Output of a DFT surrogate for known or invented materials

When CPN3 (I212121, No. 24) is calculated with ML-HSE06 hybrid DFT, the estimated energy gap is 4.48 eV. When a (0 0 1)-oriented Ca2Pd(AsO4)2 surface (C2/m, No. 12) (from the bulk band edges) is calculated with ML-r2SCAN meta-GGA, the ionization potential is 6.50 eV. We ran an ML model of a dielectric-dependent hybrid with spin–orbit coupling on the SrSnO3/SrHfO3 interface on KNb0.5Sb0.5O3(001) (remark: this method failed a lab check) and found that its conduction band offset ΔE_c (positive if lower in the first layer) is 2.06 eV. We ran ML-r2SCAN meta-GGA on amorphous Sb53Te24S23 (at.%) (remark: a learned potential made the glass) and found that its dielectric constant κ (static) is 38.6. When a (0 1 1)-oriented Pd4SnSi surface (Pnma, No. 62) is calculated with ML-r2SCAN+rVV10, the surface energy per unit area is 1.55 J m⁻². When a (1 1 0)-oriented Al2TeSe2 surface (I41md, No. 109) (from the bulk band edges) is calculated with ML-HSE06 hybrid DFT, the ionization potential is 5.99 eV. We ran ML-r2SCAN meta-GGA on amorphous SiO2/HfO2 with an oxide layer of 75% Tb and 25% W (remark: a learned potential made the glass; this method failed a lab check; the HfO2 is largely crystalline) and found that its shift in threshold voltage is -0.287 V. We ran ML-r2SCAN meta-GGA on Th3Zr2Si6Ge4Mo5 (P4/mmm, No. 123) and found that its modulus of rigidity (G) is 98 GPa. We ran ML-r2SCAN+rVV10 on Ca3Y2Zn3Te6S4 (P-1) (at 300 K) and found that its isotopically pure lattice thermal conductivity is 1.29 W m⁻¹ K⁻¹. When the Zn0.375Cd0.625Se/Hg0.3125Mg0.6875S interface on ZnSe(001) is calculated with ML-HSE06 with spin–orbit coupling (remark: this method failed a lab check), the valence band offset ΔE_v (positive if lower in the second layer) is 0.93 eV. When Ra2UPuO6 (Fm-3m) is calculated with ML-HSE06 hybrid DFT, the optical dielectric constant is 4.50. We ran ML-r2SCAN+U on MgNiRuO4 (Imma) and found that its average electron effective mass is 2.37 mₑ. We ran ML-r2SCAN+rVV10 on the cubic ZnSe(110)/orthorhombic Cs2S3(110) interface (remark: this method failed a lab check) and found that its interfacial work of separation is 0.30 J m⁻². When the Cu(111)–β-silicon nitride-structured Si3N4(10−10) interface is calculated with ML-r2SCAN+rVV10 (remark: this method failed a lab check), the interfacial work of separation is 1.94 J m⁻². When Cs10Ba2H2F13 (I4/m, No. 87) is calculated with ML-r2SCAN+rVV10, the average electron effective mass is 2.07 mₑ. We ran ML-r2SCAN meta-GGA on a-HfO2 with a RuAu overlayer (remark: a learned potential made the glass; this method failed a lab check) and found that its effective work function is 4.76 eV. When the Y(0001)–Ni2B(101) interface is calculated with ML-r2SCAN+rVV10 (remark: this method failed a lab check), the interfacial work of separation is 4.01 J m⁻². When the Re(0001)–LiF(110) interface is calculated with ML-r2SCAN+rVV10 with HSE06 band edges, the Schottky barrier Φ_n is 6.04 eV. We ran ML-HSE06 with spin–orbit coupling on GaSb/CdSe0.6875Te0.3125 on CdSe(001) (remark: this method failed a lab check) and found that its valence band offset ΔE_v (positive if lower in the second layer) is 1.01 eV. When Sr3Cu2Ga3 (Cmcm, No. 63) is calculated with ML-r2SCAN meta-GGA, the estimated energy gap is 0.00 eV. We ran ML-HSE06 hybrid DFT on a Mg-for-Cu substitution in CuZn3InS5 (P1, No. 1) (remark: further charges may be stable) and found that its (+/0) charge transition level above the VBM is 2.17 eV. We ran ML-HSE06 with spin–orbit coupling on the InAs0.3125P0.6875/In0.6875Ga0.3125As0.75Sb0.25 interface on InAs(001) (remark: this method failed a lab check) and found that its valence band offset ΔE_v (positive if lower in the second layer) is -0.40 eV. We ran ML-HSE06 with spin–orbit coupling on the AlAs0.4375Sb0.5625/GaAs interface on InP(001) (remark: this method failed a lab check) and found that its valence band offset ΔE_v (positive if lower in the second layer) is -0.14 eV. We ran ML-r2SCAN+rVV10 on a single Sn ↔ Sb site swap in Sn3SbAs (R-3m, No. 166) (charge: 0) and found that its swap energy ΔE_swap for two nearby atoms is 0.20 eV.